Estimates, from a fitted model

Each compound, then its ML-estimated electrical resistivity [μΩ·cm]
ScPd2Si | 80
Tb2Ge2Pb | 78
LaGa1.5Si0.5 | 76
CeRh2B2Sb | 78
Cr4Er2Au3C3 | 133
Pt0.97Ni0.03Sn | 17.3
Ho4AlAu | 134
PrPdGe2 | 57
Nb6S | 112
CdBeSn | 27.4
Zr2BSe | 67
AlCo2Si9 | 52
Ta2In5 | 76
NbB0.4Si0.6 | 43.8
HfInAlC | 30.6
TbAgSn3 | 47.9
CePdIn3.29Zn0.71 | 39.9
Ru2As | 174
Fe3SiNi | 89
Tb3CoB7 | 75
Sr2MnGa9Ge2 | 77
Li5SiB2 | 62
TaSi0.98Ge0.02As | 124
EuAu0.9Ag0.1In | 90
Ca0.97Eu0.03 | 8.3
orthorhombic La11Pd4Zn9 [Cmmm, No. 65] | 105
Pt5S | 66
Mn8O | 145
Gd4FeSi | 232
Ni3N2 [Ia-3] | 41.0
NbN0.9O0.1 | 65
BaAs2Ni9 | 62